Read every value below as a machine-learned estimate of what the stated method would give, not as a calculation or measurement. Some random noise has been added.

The segregation energy per dopant atom that estimated r2SCAN assigns to interstitial Nb at the buried interface of Yb-covered Si(110) (remark: an idealized interface) is -1.7 eV.
Estimated r2SCAN interfacial work of separation for the Rh(111)/HfO2(001) (baddeleyite structure) interface with 12.6 atoms/nm² of F (remark: not checked against measurements): about 1.3 J/m².
The short answer is that the estimated HSE06 defect-pair binding energy (all species neutral, positive for attraction) for silicon containing an extra Nb atom between lattice sites and interstitial Zn as nearest neighbours is about 1.04 eV.
[estimated HSE06] The attachment energy (one extra neutral interstitial joining a neutral cluster, positive if bound) for the complex formed when a single Nb interstitial joins a cluster of three Al substituted next to a vacancy in Si is about 1.91 eV.
Our estimated HSE06 estimate of the pair binding strength (energy by which the neutral pair lies below its separate neutral constituents) for the O interstitial directly beside interstitial C in 4H-SiC is 2.0 eV.
What does estimated HSE06 give for the interstitial binding energy (relative to the existing neutral cluster and a distant neutral interstitial, positive if bound) of the defect in Ge (Fd-3m) made by adding a single Pt interstitial to a cluster of three Ga substituted next to a vacancy? 4.2 eV.
The table lists the estimated r2SCAN+rVV10 impurity-modified work of separation for the Au(111)/O-ended PdCoO2(0001) (delafossite structure) interface with 12.5 atoms/nm² of B (remark: this method has passed no lab check, and failed one on pairs that react) as about 2.4 J/m².
The estimated r2SCAN functional places the relaxed work of separation for Bi(0001) in contact with Fe2P-type Pd2Si(0001) across an interface containing an amount of O equivalent to 2/3 ML (remark: not checked against measurements) at 0.5 J/m2.
Estimated r2SCAN puts the interface segregation energy for a substitutional Mg atom at the GdSi2/Si(001) interface (remark: an idealized interface) at -2.76 eV.
This section concerns a complex of one Cr atom in place of a host Si atom and substitutional Ge at nearest-neighbour separation in silicon, whose defect binding energy (pair and separate parts all uncharged, positive means bound) in estimated HSE06 is 0.2 eV.
The estimated r2SCAN result for the separation energy per unit area (after relaxation, impurity kept on the side that minimizes the energy) of the Zn(0001)/NbB(111) (CrB structure) stack with 10.9 atoms/nm² of C between the layers (remark: not checked against measurements) is about 0.6 J/m2.
The neutral binding energy (referenced to the two isolated neutral defects, positive if pairing is favoured) obtained with estimated HSE06 for the centre in LaAlO3 resulting from the capture of interstitial Ag by the Al vacancy is 8.0 eV.
